ML estimates for possibly hypothetical materials (not simulated directly)

Formula & Method & Remark & Work of separation W_sep without relaxation [J/m²] \\
\hline
interface between YSi and Al₂O₃ & ML-r2SCAN & a learned potential made the glass & 2.42 \\
Sb3Ti on amorphous HfSiO4 & ML-r2SCAN & a learned potential made the glass & 0.30 \\
interface between crystalline HfTiN₂ and SiO₂ & ML-r2SCAN & a learned potential made the glass & 1.22 \\
interface between crystalline Zr₃NbN₄ and HfSiO₄ & ML-r2SCAN & a learned potential made the glass & 1.37 \\
interface between crystalline Nb₃VN₄ and Al₂O₃, with 4.5 O/nm² at the interface & ML-r2SCAN & a learned potential made the glass & 3.30 \\
crystalline HfSc on amorphous ZrO2 with 4.5 O/nm² between them & ML-r2SCAN & a learned potential made the glass & 4.54 \\
interface between crystalline NbTiC₂ and SiO₂ & ML-r2SCAN & a learned potential made the glass & 0.77 \\
interface between Os₃Hf and ZrO₂, with 7 O/nm² at the interface & ML-r2SCAN & a learned potential made the glass & 3.50 \\
Pt3Fe on amorphous HfO2 & ML-r2SCAN & a learned potential made the glass & 1.69 \\
interface between Pt₃Sc and Al₂O₃ & ML-r2SCAN & a learned potential made the glass & 1.95 \\
interface between crystalline W₃TaN₄ and HfO₂, with 7 O/nm² at the interface & ML-r2SCAN & a learned potential made the glass & 4.09 \\
TaOs on amorphous Al2O3 & ML-r2SCAN & a learned potential made the glass & 2.92 \\
crystalline Hf3TaN4 on amorphous ZrO2 & ML-r2SCAN & a learned potential made the glass & 1.61 \\
interface between ReTi and SiO₂ & ML-r2SCAN & a learned potential made the glass & 2.78 \\
interface between Ir₃Al and Al₂O₃, with 7 O/nm² at the interface & ML-r2SCAN & a learned potential made the glass & 2.69 \\
crystalline Zr3HfN4 on amorphous Al2O3 & ML-r2SCAN & a learned potential made the glass & 1.28 \\